Predictions of a model fitted to DFT for possibly hypothetical materials (not calculations)

With ML-r²SCAN+rVV10, we obtain for K3Gd2In6OsPt6 (P1) a predicted band gap of 0.00 eV.
Calculations on CsRbCdPb (P2_1/m, #11) with ML-DFT-r2SCAN yield a predicted band gap of 0.42 eV.